Estimates from a network trained on simulations for materials that may not exist:

crystal & space group & case & theory & remark & result \\
\hline
Bi2 Ca1 O6 & No. 162 & (0001) face & ML-r2SCAN+rVV10 & - & surface energy γ 0.9 J m-2 \\
Sr3Cr2Si3O12 & Ia-3d & - & ML-r2SCAN+U & without LO-TO splitting & top zone-centre optical mode 967 cm-1 \\
Fe4 Nb2 O11 & No. 2 & - & ML-G0W0 with spin-orbit coupling & - & estimated Eg 2.7 eV \\
Ni2 Rh1 & No. 62 & - & ML-r²SCAN & - & modulus of elasticity in shear 94 GPa \\
Pt(110)/single-layer BiOCl contact & - & - & ML-r2SCAN+rVV10 with HSE06 band edges & this method failed a lab check & Schottky barrier height for electrons 0.0 eV \\
gamma-brass V5Al8 & - & Al vacancy migration, path: the easiest & ML-r2SCAN on a learned potential's paths & - & Em 0.5 eV \\
In0.375Al0.5625Ga0.0625As0.25Sb0.75/GaSb on InAs0.25P0.75(001) & - & - & ML-HSE06 + spin-orbit coupling & this method failed a lab check & barrier height for holes going from In0.375Al0.5625Ga0.0625As0.25Sb0.75 to GaSb -0.3 eV \\
Ba2Sr3Mo10O20 & P63mc & - & ML-r²SCAN & without LO-TO splitting & top zone-centre optical mode 737 cm-1 \\
BaAg2SiS4 & R3 & - & ML-HSE06 with spin-orbit coupling where it matters, over all directions & - & effective mass of electrons 0.3 m_0 \\
anti-Ruddlesden-Popper Ca4P2O(001) on top of hexagonal BaNiO3(10-10) & - & - & ML-r2SCAN+rVV10 & this method failed a lab check & work of separation W_sep 1.0 J m-2 \\
AlAs/Ga0.125In0.875P heterojunction (substrate: InP(001)) & - & - & ML-HSE06 + spin-orbit coupling & this method failed a lab check & barrier height for holes going from AlAs to In0.875Ga0.125P 0.0 eV \\
non-crystalline 47.5Y2O3·15.3La2O3·30.5SiO2·6.8Al2O3 & - & - & ML-r²SCAN & a learned potential made the glass & estimated electronic gap counting tail states 4.3 eV \\